Properties predicted by machine learning for possibly hypothetical materials (not calculations)

Calculations on hexagonal Ba3SbAs in P63/mmc (at 300 K) with ML-r2SCAN+rVV10 yield a tunnelling percent of conductivity of 16.6.
With ML-r2SCAN+rVV10, we obtain for R-3c IrF3(01-12) on P42/mnm TiO2(100) an interface dipole of 1.40 eV.
With ML-DFT-r2SCAN, we obtain for Ba3MgTa2O9 in P-3m1 an estimated least direct gap of 4.00 eV.
With ML-r2SCAN+rVV10, we obtain for Rb2LiGaGe2Br8 in Pmn21 an electron density of states mass of 1.11 m_e.